Within ML-r2SCAN+U, the (31-1) surface of CaNiP2O7 [C2] is found to have a surface formation energy of 0.83 J/m². Within ML-DFT-r2SCAN, the (10-14) surface plane of Al8ZrY3 [R3m] is found to have a work function of 3.63 eV. Within ML-r2SCAN+rVV10, Sn7SrRb7KO16 [P-1] is found to have a bulk modulus K of 41.3 GPa. Within ML-r2SCAN with HSE06 band edges, the Pr_Ba defect in SnBaN2 [I-42d] (remark: further charges may be stable; 4f levels left out) is found to have a donor level (+1/0) above Ev of 2.19 eV. Within ML-DFT-r2SCAN, GaInTi4C2 [P-6m2] is found to have a shear modulus μ of 112 GPa. The v_Ge defect in SrGeN2 [C2/m] was studied in ML-r2SCAN with HSE06 band edges (remark: further charges may be stable), where its donor level (+1/0) above Ev equals 1.86 eV. Within ML-r2SCAN with HSE06 band edges, the Pd_Sb defect in double perovskite YSr2SbO6 (remark: further charges may be stable) is found to have a donor level (+1/0) above Ev of 1.09 eV. Within ML-r2SCAN+rVV10, Si4H9O3ReS [P2_12_12_1] is found to have an electron effective mass of 3.4 m₀. Rh9Y2Ca [R-3m] was studied in ML-DFT-r2SCAN, where its ħω_p equals 3.67 eV. InSb6PS8 [P21/c] was studied in ML-DFT-r2SCAN, where its shear modulus μ equals 10.6 GPa. amorphous tantalum-germanium-selenium (69 at.% Ta, 13 at.% Ge and 18 at.% Se) was studied in ML-r2SCAN+rVV10 (remark: a learned potential made the glass), where its formation energy E_f equals -0.21 eV per atom. Ge2As2S7 [Pba2] was studied in ML-r2SCAN+rVV10, where its ΔHf equals -0.26 eV per atom. In0.5Ga0.5P/Al0.0625Ga0.9375P0.9375Sb0.0625 on InP(001) was studied in ML-HSE06 + SOC (remark: this method failed a lab check), where its conduction-band offset (second layer minus the first layer) equals -0.13 eV. Within ML-r2SCAN+rVV10, the (0001) surface of GeIn2Se4 [R-3m] (from the bulk band edges) is found to have an ionization energy of 5.23 eV. amorphous Cu75Si25 was studied in ML-DFT-r2SCAN (remark: a learned potential made the glass; the modulus is about 15% above a fully relaxed glass's), where its elastic modulus equals 105 GPa. Mn3TiO9 [C2/m] was studied in ML-HSE06, on the structure from r2SCAN+U, where its clamped-ion dielectric permittivity ε(∞) equals 6.55. largely disordered PtSc in contact with a-HfSiO4, with 4.5 O/nm² at the interface was studied in ML-DFT-r2SCAN (remark: a learned potential made the glass), where its work of adhesion Wad for rigid separation equals 2.68 J/m². Within ML-DFT-PBEsol, Al3Ni2Zn3S8 [P-4] is found to have a ΔHf of -0.79 eV per atom. Within ML-r2SCAN with HSE06 band edges, the Pt3Te4/AlP(001) metal-semiconductor junction (remark: this method failed a lab check) is found to have a Schottky barrier to the conduction band of 0.92 eV. Within ML-r2SCAN with HSE06's shift, amorphous Si89Ca11 oxynitride with 35% N (remark: a learned potential made the glass; this method failed a lab check) is found to have an estimated optical gap E_opt from Tauc extrapolation of 5.39 eV. Within ML-DFT-r2SCAN, an isolated Ru impurity in Zr [P6_3/mmc] is found to have a ΔH_sol (elemental solute reference) of 0.43 eV. Within ML-DFT-r2SCAN, amorphous Nb-doped Y2O3 (15 cation % Nb) (remark: a learned potential made the glass) is found to have a static relative permittivity of 20.0. Within ML-r2SCAN+rVV10 with HSE06 band edges, La(001) on MgF2(110) is found to have a Schottky barrier to the conduction band of 1.70 eV. Within ML-r2SCAN+U, CoBa2O4 [Cmcm] is found to have a bulk modulus K of 71 GPa. Sc5As2O12 [C2/m] was studied in ML-r2SCAN+rVV10, where its estimated E_gap equals 0.00 eV. Within ML-r2SCAN+rVV10 with HSE06 band edges, ThS2(100) with a NaF(100) overlayer is found to have a valence-band offset (film minus the substrate) of -2.29 eV. a BaHCl(001)/Mg(0001) stack was studied in ML-r2SCAN+rVV10 (remark: this method failed a lab check), where its ideal work of separation (W_sep) equals 0.35 J/m². The (110) surface of HfFeCuSn [F-43m] was studied in ML-DFT-r2SCAN, where its work function equals 4.35 eV. a stack of two Sn2Rh2S5 monolayers was studied in ML-r2SCAN+rVV10 (remark: this method failed a lab check), where its work of adhesion (Wad) equals 0.422 J/m². Within ML-DFT-HSE06, the P_N defect in MgSiN2 [Pna2_1] (remark: further charges may be stable) is found to have an acceptor level (0/-1) above Ev of 5.11 eV. Within ML-DFT-r2SCAN, a-Si21.5Al9.5Mg7.5Sc2.9O37.5N21.1 (remark: a learned potential made the glass) is found to have an energy of formation of -2.29 eV per atom. Within ML-r2SCAN+U, Fe3Li6Cl8F4 [P-42c] is found to have an estimated E_gap of 3.10 eV.